formula & symmetry & method & effective mass of holes in the c direction [m0] \\
\hline
Ba5ZnB6S15 & P1 & ML-r2SCAN & 4.1 \\
BaTiSi2O7 & No. 182 & ML-r2SCAN & 1.51 \\